* Pr5Zr5Al4Pt2 (Pnma): ML-DFT-r2SCAN (remark: 4f levels left out) estimated Eg (with SOC) 0.00 eV
* BaPdAg2 (R-3m): ML-DFT-r2SCAN imaginary part of the interband dielectric function at 1.25 eV 12.3
* BiPoI (P3m1): ML-r2SCAN+rVV10 F_vib including zero-point energy at 200 K -39.2 meV per atom
* MnAgS3 (R3m): ML-DFT-HSE06 maximum local moment m_max 3.41 Bohr magnetons